Estimated by a model fitted to DFT

| formula | method | remark | result |
|---|---|---|---|
| Cmcm Ta3N5(110) on Fd-3m Ge(110) | estimated r2SCAN+rVV10 | - | interface separation energy 1.19 J/m^2 |
| film of P6_3/mmc NiSb(10-11) on P6/mmm LaGa2(10-12) | estimated r2SCAN+rVV10 | - | interface separation energy 2.36 J/m^2 |
| Ir(001) bonded to monoclinic tungsten trioxide-structured WO3(010) | estimated r2SCAN+rVV10 | this method failed a lab check: a work of adhesion's change between two substrates | work of interfacial separation per unit area 0.78 J/m^2 |
| Ru(0001) bonded to orthorhombic perovskite-structured CaSnO3(001) | estimated r2SCAN+rVV10 | this method failed a lab check: a work of adhesion's change between two substrates | work of interfacial separation per unit area 2.29 J/m^2 |
| film of Pmmn Ag3Sn(001) on Fm-3m Rh(100) | estimated r2SCAN+rVV10 | - | interface separation energy 3.26 J/m^2 |
| film of Cmcm ZrSi2(001) on I-42d SiO2(100) | estimated r2SCAN+rVV10 | this method failed a lab check: work of separation | interface separation energy 1.84 J/m^2 |
| film of Pm-3m LuPd(111) on P2_1/c As2Se3(010) | estimated r2SCAN+rVV10 | this method failed a lab check: work of separation | interface separation energy 2.89 J/m^2 |
| Ca(111) bonded to Y-terminated aluminium diboride-structured YB2(11−21) | estimated r2SCAN+rVV10 | this method has passed no lab check, and failed one on pairs that react | work of interfacial separation per unit area 1.29 J/m^2 |
| Pm-3m FeCo(110) on R-3 CaSnO3(01-12) | estimated r2SCAN+rVV10 | this method failed a lab check: work of separation | interface separation energy 1.72 J/m^2 |
| film of I4/mcm Fe2B(001) on F-43m BeSe(100) | estimated r2SCAN+rVV10 | this method failed a lab check: work of separation | interface separation energy 1.89 J/m^2 |
| film of P6/mmm LaGa2(0001) on P2_1/c LaVO4(001) | estimated r2SCAN+rVV10 | this method failed a lab check: work of separation | interface separation energy 1.83 J/m^2 |
| film of P6/mmm LaCu2(0001) on Im-3m Na(110) | estimated r2SCAN+rVV10 | - | interface separation energy 1.3 J/m^2 |
| Fm-3m Rb2PtCl6(111) on R-3m Cs2O(0001) | estimated r2SCAN+rVV10 | - | interface separation energy 0.48 J/m^2 |
| Im-3m Nb(110) on P63/mmc Ti(10-11) | estimated r2SCAN+rVV10 | - | interface separation energy 4.25 J/m^2 |
| film of I-42m Cu2CdSiTe4(103) on Fm-3m LiBr(100) | estimated r2SCAN+rVV10 | - | interface separation energy 0.2 J/m^2 |
| film of P6_3/mmc Os(10-10) on Pnma ThSe2(001) | estimated r2SCAN+rVV10 | this method failed a lab check: work of separation | interface separation energy 2.4 J/m^2 |
| film of Im-3m Fe(100) on Im-3m Ta(111) | estimated r2SCAN+rVV10 | - | interface separation energy 4.64 J/m^2 |
| film of P4/mmm CuAu(101) on R-3m NaHoS2(10-14) | estimated r2SCAN+rVV10 | this method failed a lab check: work of separation | interface separation energy 0.99 J/m^2 |
| film of Pnma Sr3SiO(010) on Fm-3m RbBr(100) | estimated r2SCAN+rVV10 | - | interface separation energy 0.42 J/m^2 |
| R-3m RbSmSe2(10-11) on P63/mmc LaSeF(10-10) | estimated r2SCAN+rVV10 | - | interface separation energy 0.6 J/m^2 |
| film of R-3c Ti2O3(01-12) on Cmcm ZrSi(001) | estimated r2SCAN+rVV10 | - | interface separation energy 2.25 J/m^2 |
| film of I4/mcm Ta2B(101) on Fm-3m Pd(110) | estimated r2SCAN+rVV10 | - | interface separation energy 6.15 J/m^2 |
| CuAu(101) bonded to Al-terminated 211 MAX-structured Ti2AlC(0001) | estimated r2SCAN+rVV10 | this method has passed no lab check, and failed one on pairs that react | work of interfacial separation per unit area 2.84 J/m^2 |
| film of Fm-3m KBr(100) on Ia-3 In2O3(100) | estimated r2SCAN+rVV10 | - | interface separation energy 0.92 J/m^2 |